Learned estimates of DFT results for materials that may not exist:

ML-r2SCAN+U+rVV10 run on CdMn3Cl8 (space group R-3m), (0001) surface finished: IP = 7.3 eV
ML-HSE06 run on trigonal RbMgInCl6 (space group P312) finished: predicted electronic band gap = 5.4 eV
ML-r2SCAN run on hexagonal Ta2AlB (space group P6_3/mmc) finished: intraband plasma frequency = 3.8 eV
ML-r2SCAN run on tetragonal PdCu4 (space group I4/m), (100) facet finished: work function Φ = 4.5 eV
ML-PBEsol run on cubic Zn2GeO4 (zinc germanate) (space group Fd-3m), (100) facet finished: E_surf = 1.2 J/m²
ML-r2SCAN run on tetragonal BiHfIr6 (space group P4/mmm), (112) facet finished: work function Φ = 4.7 eV
ML-r2SCAN run on P solute in Rh at 450 K finished: segregation free energy at grain boundaries (ΔF_seg) = -1.5 eV
ML-r2SCAN+U, with HSE06's ε∞ run on triclinic Na4Mn3Fe3Sb2O16 (space group P1) finished: ε(0) = 13
ML-r2SCAN run on tetragonal SrPt2As2 (space group P4/nmm), (001) facet finished: work function Φ = 4.3 eV
ML-r2SCAN+rVV10 with HSE06 band edges run on R-3m SmSI(0001) on Fm-3m ZrO2(110) (remark: 4f levels left out) finished: valence band lineup (SmSI measured from ZrO2) = -0.4 eV
ML-r2SCAN+rVV10 run on hexagonal La4NbSnSbS4 (space group P6/mmm) finished: compression modulus = 74 GPa
ML-r2SCAN run on tetragonal Zr3Ru2Cu (space group P4/mmm), V_{Zr}^0 defect, Zr-rich finished: formation energy E_f = 2.6 eV